Machine-learning estimates, not calculations

At the estimated r²SCAN+rVV10 level, FeNi3 (100) (Pm-3m) grown on Ta2O5 (110) (C2/c) (remark: this method failed a lab check: work of separation) shows a work of separation per unit area of 1.5 J/m^2.
According to estimated r²SCAN+rVV10, NbRu (111) (P4/mmm) grown on Zr2Si (101) (I4/mcm) has a work of separation per unit area of 4.3 J/m^2.
According to estimated r²SCAN+rVV10, TbAs (100) (Fm-3m) grown on V (110) (Im-3m) has a work of separation per unit area of 2.6 J/m^2.
According to estimated r²SCAN+rVV10, MnPt (110) (P4/mmm) grown on MoO3 (100) (Pnma) (remark: this method failed a lab check: work of separation) has a work of separation per unit area of 1.7 J/m^2.